| compound | symmetry | case | functional | remark | result |
|---|---|---|---|---|---|
| InBiK2Se4 | R-3m | - | ML-DFT (r2SCAN) | without LO-TO splitting | highest zone-center phonon 192 cm⁻¹ |
| Al0.9375Ga0.0625P/Zn0.8125Mg0.1875S0.875Te0.125 heterostructure (substrate: Si0.03Ge0.97(001)) | - | - | ML-HSE06 with spin–orbit coupling | this method failed a lab check | electron barrier from the first layer into the second 0.4 eV |
| Lu2SiSe5 | C2/c | - | ML-hybrid DFT (HSE06) | - | electronic permittivity 6.4 |
| Sc6SiSe2S3 | C2/m | S migration by the vacancy mechanism, path: the easiest | ML-r²SCAN on a learned potential's paths | - | migration barrier 2.8 eV |
| Hf4SrN5 | I4/m | neutral N monovacancy, N-rich | ML-DFT (r2SCAN) | - | formation energy 3.7 eV |
| RuSi | P213 | P on Si's site | an ML model of the study of a defect (r²SCAN, against HSE06's band edges) | further charges may be stable | defect's formation energy in mid-gap, under the growth that favours it 0.5 eV |
| Ta3Hf2Y3Ge3N2O19(010) surface | Cm | - | ML-DFT (r2SCAN) | - | surface energy 1.5 J/m² |
| Ni15Ir3Mg3Si7 | R3m | - | ML-DFT (r2SCAN) | - | predicted band gap 0.0 eV |
| NiCoFe2(021) surface | Pmmn | - | ML-DFT (r2SCAN) | - | work function 4.6 eV |
| amorphous Fe40Ni28B16Ir16 | - | - | ML-DFT (r2SCAN) | a learned potential made the glass; the modulus is about 15% above a fully relaxed glass's | Young's modulus 148 GPa |
| SrLi4 | P6_3/mmc | - | ML-DFT (r2SCAN) | - | phonon-limited resistivity at 300 K 20 μΩ cm |
| Ni2Cu3Fe3Zn | Pmmn | - | ML-DFT (r2SCAN) | - | plasma frequency 5.5 eV |
| Ga5Ge2 | C2 | - | ML-GW (G₀W₀@r²SCAN) | - | predicted band gap 0.7 eV |
| CdMgSi2P4 | I-4 | Mo on the P site | ML-hybrid DFT (HSE06) | further charges may be stable | transition level above valence band (0/-1) 1.6 eV |
| Sr2Mn3Co3F22 | R3m | - | ML-r²SCAN+U | - | hole mass 23 m_e |
| ULa6O12 | Ama2 | - | ML-hybrid DFT (HSE06) | - | predicted band gap 3.8 eV |
| Sn3Co2Mn2(100) surface | Pnma | - | ML-DFT (r2SCAN) | - | work function 4.4 eV |
| PdCuTaCN4 | R3m | - | ML-DFT (r2SCAN) | - | predicted band gap 0.3 eV |
| TaHf2N3(11-20) surface | P6_3/mmc | - | ML-DFT (r2SCAN) | - | work function 3.5 eV |
| RaB2O4 | Pbcn | - | ML-DFT (r2SCAN) | - | electronic permittivity by r2SCAN 2.7 |
| Ti3C2Cl2/1L SnO contact | - | - | ML-r²SCAN+rVV10 | - | unrelaxed work of separation 0.2 J/m² |
| V12NiCa3O32 | C2/m | - | ML-r²SCAN+U | - | shear modulus 40 GPa |
| FeNi2BSe4 | I-4 | Fe antisite on the Ni site | ML-hybrid DFT (HSE06) | further charges may be stable | transition level above valence band (+1/0) 0.5 eV |
| AuIn2(111)/1L WSi2N4 contact | - | - | ML-r²SCAN+rVV10 | - | unrelaxed work of separation 0.3 J/m² |